Properties predicted by machine learning for materials that may not exist (not first-principles results).

crystal & symmetry & case & method & remark & result \\
\hline
a-In$_{0.64}$H$_{0.36}$ (mass density 1.891 g cm⁻³) & - & - & ML-r²SCAN+rVV10 & a learned potential made the glass & energy of formation ΔE$_{f}$ 0.0 eV per atom \\
Hg$_{2}$MgS$_{3}$ & No. 44 & Al$_{Mg}$ center & ML-HSE06 & further charges may be stable & (+1/0) defect level above the top of the valence band 1.5 eV \\
Na$_{4}$Au$_{3}$Sm$_{3}$ & No. 220 & - & ML-r²SCAN+rVV10 & without LO-TO splitting & ω$_{max}$(Γ) 168 cm-1 \\
a-Ta$_{0.65}$La$_{0.28}$Si$_{0.07}$O$_{2.185}$ & - & - & ML-r²SCAN with HSE06's shift & a learned potential made the glass; this method failed a lab check & predicted optical band gap E$_{g}$ from the Tauc plot 4.9 eV \\
HoIn7N8 & Cm & Pr on Ho's site, in the growth that favours it most & ML-r²SCAN with HSE06 band edges & further charges may be stable & energy of defect formation with the Fermi level at the gap centre 0.1 eV \\
C$_{32}$Cl$_{34}$I$_{4}$O$_{6}$ & No. 2 & - & ML-HSE06 & - & predicted E$_{g}$ 2.0 eV \\
Pt$_{6}$InAl$_{3}$Mn$_{5}$Na & No. 176 & - & ML-r2SCAN & - & heat of formation -0.7 eV per atom \\
Si$_{2}$Tb$_{2}$O$_{7}$/GaN interface & - & - & ML-r²SCAN with hybrid band edges & a learned potential made the glass; this method failed a lab check; 4f levels left out & conduction-edge offset (Si$_{2}$Tb$_{2}$O$_{7}$ minus GaN) 2.8 eV \\
Pd in W at 850 K & - & - & ML-r2SCAN & - & Gibbs free energy of grain boundary segregation -1.5 eV \\
La4Sb2N & I4/mmm & (001) surface & ML-r²SCAN+rVV10 & - & workfunction 2.4 eV \\
NiCa$_{3}$C$_{4}$ & No. 12 & - & ML-r2SCAN & - & predicted E$_{g}$ 0.0 eV \\
La$_{3}$GeTe$_{2}$ & No. 12 & - & ML-r²SCAN+rVV10 & - & heat of formation -1.7 eV per atom \\
a-La$_{0.45}$C$_{0.49}$O$_{0.06}$ (mass density 2.719 g cm⁻³) & - & - & ML-r2SCAN & a learned potential made the glass & total dielectric constant (electronic + ionic) 19 \\
Zn4Te3Se & P-43m & - & ML-HSE06 & - & predicted E$_{g}$ 2.1 eV \\
a-Al$_{0.85}$Ta$_{0.15}$O$_{1.65}$ & - & - & ML-r²SCAN with HSE06's shift & a learned potential made the glass; this method failed a lab check & predicted optical band gap E$_{g}$ from the Tauc plot 5.2 eV \\
SnPSe3 & R-3 & (0001) surface & ML-r²SCAN+rVV10 & - & ionization energy 5.5 eV \\